Task: estimate the ML-r2SCAN result for Gd₂Mg₂AgPt₂F₁₇ [#2].
Answer: single-crystal elastic constant C33 86 GPa

Q: What does ML-r2SCAN+rVV10 give for Sr₂CaAs₂ [#36]?
A: The single-crystal elastic constant C33 is 55 GPa.

Q: What does ML-r2SCAN give for La₃Cu₄Al₂ [#12]?
A: The single-crystal elastic constant C33 is 94 GPa.

Task: estimate the ML-r2SCAN result for Hg5Se4S [R3m].
Answer: single-crystal elastic constant C33 81 GPa

Task: estimate the ML-r2SCAN result for ScCoGa₂Al₁₁ [#99].
Answer: single-crystal elastic constant C33 166 GPa

Task: estimate the ML-r2SCAN+rVV10 result for BaSr₆Te₃S₃ [#174].
Answer: single-crystal elastic constant C33 76 GPa

Task: estimate the ML-r2SCAN result for Hf₄TiZn₃ [#123].
Answer: single-crystal elastic constant C33 144 GPa

Task: estimate the ML-r2SCAN result for LiTi8Ag15Ir [C2/m].
Answer: single-crystal elastic constant C33 174 GPa

Q: What does ML-r2SCAN+rVV10 give for C₁₀H₁₂CoN₂O₆S [#15]?
A: The single-crystal elastic constant C33 is 48 GPa.

Q: What does ML-r2SCAN give for Mg₈MoGa₂ [#12]?
A: The single-crystal elastic constant C33 is 92 GPa.

Task: estimate the ML-r2SCAN result for InBiRu₂O₇ [#74].
Answer: single-crystal elastic constant C33 316 GPa

Task: estimate the ML-r2SCAN result for CrSn₃ [#166].
Answer: single-crystal elastic constant C33 99 GPa

Task: estimate the ML-r2SCAN result for SrBa3S4 [R-3m].
Answer: single-crystal elastic constant C33 77 GPa

Q: What does ML-r2SCAN give for Ag₂Au₇In₂ [#71]?
A: The single-crystal elastic constant C33 is 149 GPa.

Q: What does ML-r2SCAN+rVV10 give for SrScAuTe₃ [#63]?
A: The single-crystal elastic constant C33 is 84 GPa.

Task: estimate the ML-r2SCAN+rVV10 result for Ca₆IrO₂ [#12].
Answer: single-crystal elastic constant C33 74 GPa

Task: estimate the ML-r2SCAN+U result for LiCoBr₂F [#38].
Answer: single-crystal elastic constant C33 45 GPa

Q: What does ML-r2SCAN give for Cr₁₄Ge₂Mo₁₂C₃ [#164]?
A: The single-crystal elastic constant C33 is 397 GPa.

Q: What does ML-r2SCAN give for Zr₃Sc₁₂Zn₈In [#160]?
A: The single-crystal elastic constant C33 is 163 GPa.

Task: estimate the ML-r2SCAN result for SrZn₃Bi₃Rh₃O₁₃ [#167].
Answer: single-crystal elastic constant C33 191 GPa

Task: estimate the ML-r2SCAN result for SrZn₁₄Ag₁₄Pd₉ [#147].
Answer: single-crystal elastic constant C33 148 GPa

Q: What does ML-r2SCAN give for NbMg₂In [#123]?
A: The single-crystal elastic constant C33 is 140 GPa.

Q: What does ML-r2SCAN give for Ni2CoGa [P4/mmm]?
A: The single-crystal elastic constant C33 is 252 GPa.

Q: What does ML-r2SCAN give for TiHfAs [#189]?
A: The single-crystal elastic constant C33 is 220 GPa.

Task: estimate the ML-r2SCAN result for Y5MgTe6 [C2/m].
Answer: single-crystal elastic constant C33 85 GPa

Task: estimate the ML-r2SCAN+U result for CsCoPdF₅ [#33].
Answer: single-crystal elastic constant C33 70 GPa

Task: estimate the ML-r2SCAN result for InNi₂Cu₃ [#191].
Answer: single-crystal elastic constant C33 252 GPa

Task: estimate the ML-r2SCAN result for Ta3Rh2Al3 [P-62m].
Answer: single-crystal elastic constant C33 255 GPa

Task: estimate the ML-r2SCAN result for CaPdGa2 [Cmcm].
Answer: single-crystal elastic constant C33 91 GPa

Q: What does ML-r2SCAN+rVV10 give for Y₆AsTe₃Se₂ [#12]?
A: The single-crystal elastic constant C33 is 114 GPa.

Task: estimate the ML-r2SCAN result for SrCaRh₂In₄ [#156].
Answer: single-crystal elastic constant C33 64 GPa

Task: estimate the ML-r2SCAN result for ZrCo10Si2Ni2 [C2/m].
Answer: single-crystal elastic constant C33 336 GPa